# Neural-network predictions (not first-principles results)

ML-HSE06, on the structure from r2SCAN run on Li2VHTe2 [P-3m1] finished: clamped-ion dielectric permittivity ε(∞) = 8.9
ML-r2SCAN+U run on YBO3 [Pm] finished: clamped-ion dielectric permittivity ε(∞) = 3.24
ML-r2SCAN and r2SCAN+rVV10 run on Ga2S3 [I4_1md] finished: clamped-ion dielectric permittivity ε(∞) = 4.69
ML-HSE run on SrAgInF6 [P42nm] finished: clamped-ion dielectric permittivity ε(∞) = 2.13
ML-HSE run on Rb3KMo2O8 [P-3m1] finished: clamped-ion dielectric permittivity ε(∞) = 2.58
ML-HSE run on Mg2BSbO6 [P-421m] finished: clamped-ion dielectric permittivity ε(∞) = 3.24
ML-HSE run on Th(TeO3)2 [P21/c] finished: clamped-ion dielectric permittivity ε(∞) = 3.85
ML-r2SCANh run on BaZnTi2N4 [R-3] finished: clamped-ion dielectric permittivity ε(∞) = 6.46
ML-r2SCAN+U and HSE06 run on MgWF6 [R-3] finished: clamped-ion dielectric permittivity ε(∞) = 2.16
ML-r²SCAN run on NaAgSe [I4_1md] finished: ion-clamped dielectric constant (r²SCAN) = 6.13
ML-HSE run on FeTi2VO6 [P1] finished: clamped-ion dielectric permittivity ε(∞) = 5.99
ML-HSE run on MgGaF5 [C2/c] finished: clamped-ion dielectric permittivity ε(∞) = 2.01
ML-r²SCAN run on TlFeO2 [C2] finished: ion-clamped dielectric constant (r²SCAN) = 5.94
ML-r²SCAN run on SrCa2SnTe4 [Cm] finished: ion-clamped dielectric constant (r²SCAN) = 9.0
ML-r2SCAN and r2SCAN+rVV10 run on AlGeTe3 [P-31m] finished: clamped-ion dielectric permittivity ε(∞) = 10.4
ML-HSE run on Ta2SiO7 [Cccm] finished: clamped-ion dielectric permittivity ε(∞) = 3.84